Estimated by a model fitted to DFT

La2O3 (space group P-3m1), Ta migration by the interstitial mechanism, hexagonal, charge +3 by ML-estimated HSE06 hybrid DFT → migration barrier 1.94 eV
aluminium (Al), vacancy-assisted diffusion of substitutional titanium on aluminum sites by ML-estimated r2SCAN meta-GGA → migration barrier 1.38 eV
CuAu-I ordered In0.5Ga0.5As (space group P-4m2, No. 115), aluminum–carbon complex (Al(Ga)–C(As)), ordered alloy by ML-predicted HSE06 hybrid DFT → pair binding energy for neutral defects (positive = bound) 0.08 eV
Ge (space group Fd-3m), Si migration by the interstitial mechanism, diamond-cubic, charge 0 by ML-r2SCAN meta-GGA → migration barrier 0.64 eV
3C-carborundum, vacancy-assisted diffusion of substitutional iodine on silicon sites, q = 0 by ML-predicted HSE06 hybrid DFT → migration barrier 4.91 eV
aluminium nitride (AlN), iron–zinc complex (Fe(Al)–Zn(Al)) by surrogate HSE06 hybrid DFT (remark: shallow levels aren't counted) → transition level ε(0/1-) measured down from the CBM 4.45 eV
2H-WS2 (space group P63/mmc), Re on W's site next to interstitial Mn by ML-predicted HSE06 hybrid DFT → pair binding energy for neutral defects (positive = bound) 0.79 eV
tetragonal zirconium oxide, Ni(i) migration, q = 0 by estimated HSE06 hybrid DFT → migration barrier 1.23 eV
polar orthorhombic hafnium dioxide (space group Pca2_1, No. 29), copper–silicon complex (Cu(Hf)–Si(Hf)) by ML-HSE06 hybrid DFT → pair binding energy for neutral defects (positive = bound) 1.15 eV
bulk 2H-tungsten(IV) selenide, P(i) migration, q = -1 by ML-r2SCAN meta-GGA → migration barrier 1.27 eV
β-gallia, barium–chlorine complex (Ba(Ga)–Cl(O)) by ML-estimated HSE06 hybrid DFT → pair binding energy for (Ba(Ga)-Cl(O))²⁺ from Ba(Ga)¹⁺ + Cl(O)¹⁺ (positive = bound) 0.2 eV
elemental silicon (Si), boron–palladium complex (B(Si)–Pd(Si)) by estimated HSE06 hybrid DFT (remark: shallow levels aren't counted) → transition level ε(1+/0) measured from the VBM 0.31 eV
gallium(III) phosphide (GaP), fluorine–nitrogen complex (F(P)–N(P)) by estimated HSE06 hybrid DFT → pair binding energy for (F(P)-N(P))²⁺ from F(P)²⁺ + N(P)⁰ (positive = bound) 0.23 eV
low quartz (silicon dioxide), copper–nitrogen complex (Cu(i)–N(i)) by estimated HSE06 hybrid DFT → pair binding energy for (Cu(i)-N(i))¹⁺ from Cu(i)¹⁺ + N(i)⁰ (positive = bound) 1.2 eV
orthorhombic yttrium trifluoride, Cr(i) migration, q = +2 by ML-r2SCAN meta-GGA → migration barrier 1.54 eV
theta-aluminium oxide, arsenic–gallium complex (As(O)–Ga(Al)) by estimated HSE06 hybrid DFT (remark: shallow levels aren't counted) → transition level ε(3+/2+) measured from the VBM 1.07 eV